# Learned estimates of DFT results for materials that may not exist

Calculations on MgBeTe2 [I-42d, #122] with ML-r2SCAN+rVV10 and r2SCAN yield a strongest infrared line of 387 cm-1.
With ML-r2SCAN+rVV10 and r2SCAN, we obtain for CdIn4P4Po [R-3] a strongest infrared line of 285 cm-1.
With ML-DFT-r2SCAN, we obtain for B3AsO6 [Cc, #9] a strongest infrared line of 1281 cm-1.
Calculations on MgCo2O4 [P4122, #91] with ML-DFT-r2SCAN yield a strongest infrared line of 517 cm-1.
Calculations on Hg3GaAlSe6 [R3, #146] with ML-DFT-r2SCAN yield a strongest infrared line of 325 cm-1.
Calculations on RbZnAuSe2 [Cmme] with ML-r2SCAN+rVV10 and HSE06 yield a strongest infrared line of 193 cm-1.
With ML-r2SCAN+U and PBEsol+U, we obtain for Ba2Cr4IrRuO12 [C2/m, #12] a strongest infrared line of 482 cm-1.
Calculations on Na9CoSi6O18 [P3m1] with ML-DFT-r2SCAN yield a strongest infrared line of 972 cm-1.
Calculations on Cs2K4Pt3F18 [P-421m] with ML-DFT-r2SCAN yield a strongest infrared line of 584 cm-1.
With ML-DFT-r2SCAN, we obtain for Tm2MgS4 [Pnma, #62] a strongest infrared line of 223 cm-1.
Calculations on Li6TaVS8 [C2/m] with ML-DFT-r2SCAN yield a strongest infrared line of 178 cm-1.
With ML-r2SCAN+U and HSE06, we obtain for La6Ga2GePt6O26 [P21/m] a strongest infrared line of 537 cm-1.
Calculations on Sr2Ag2Se3 [C2/m, #12] with ML-r2SCAN+rVV10 and r2SCAN yield a strongest infrared line of 135 cm-1.
Calculations on BaMgFe(PO4)2 [P-1, #2] with ML-r2SCAN+U and HSE06 yield a strongest infrared line of 1057 cm-1.
Calculations on Sr2B2Se5 [P21/c, #14] with ML-DFT-r2SCAN yield a strongest infrared line of 759 cm-1.
With ML-DFT-r2SCAN, we obtain for GaCrTeO6 [P42nm] a strongest infrared line of 514 cm-1.
Calculations on BiSF [P3m1] with ML-r2SCAN+rVV10 and r2SCAN yield a strongest infrared line of 119 cm-1.
Calculations on Ca2HfO4 [Pbam] with ML-DFT-r2SCAN yield a strongest infrared line of 258 cm-1.
With ML-DFT-r2SCAN, we obtain for Sr2LuNbO6 [P21/c, #14] a strongest infrared line of 360 cm-1.
Calculations on Er4CdHgSe4S4 [I222, #23] with ML-DFT-r2SCAN yield a strongest infrared line of 185 cm-1.
Calculations on HgGa4P4Se [R3m, #160] with ML-DFT-r2SCAN yield a strongest infrared line of 323 cm-1.
Calculations on Sn2WF8 [P-1] with ML-r2SCAN+U+rVV10 and HSE06 yield a strongest infrared line of 471 cm-1.
With ML-DFT-r2SCAN, we obtain for BaMg2V2O8 [I41/acd, #142] a strongest infrared line of 797 cm-1.
Calculations on Mg2HgS3 [Cc, #9] with ML-r2SCAN+rVV10 and r2SCAN yield a strongest infrared line of 327 cm-1.
Calculations on Li9AlCu2Te8S3 [P1] with ML-r2SCAN and HSE06 yield a strongest infrared line of 341 cm-1.
With ML-r2SCAN+rVV10 and r2SCAN, we obtain for Mn3In3Sb4Au3Se15 [C2, #5] a strongest infrared line of 164 cm-1.
With ML-r2SCAN+rVV10 and r2SCAN, we obtain for NbI2 [R3m, #160] a strongest infrared line of 205 cm-1.
With ML-DFT-r2SCAN, we obtain for Ca3Tm2Sc4Se12 [Pnma, #62] a strongest infrared line of 190 cm-1.
With ML-DFT-r2SCAN, we obtain for Be3(AlO3)(PO4) [P-1, #2] a strongest infrared line of 1015 cm-1.
Calculations on Sr4ThSn2O10 [I-4, #82] with ML-DFT-r2SCAN yield a strongest infrared line of 366 cm-1.
Calculations on LiMgBi [F-43m, #216] with ML-r2SCAN+rVV10 and r2SCAN yield a strongest infrared line of 218 cm-1.
Calculations on Mg3Fe2O6 [Pnma] with ML-r2SCAN+U and HSE06 yield a strongest infrared line of 389 cm-1.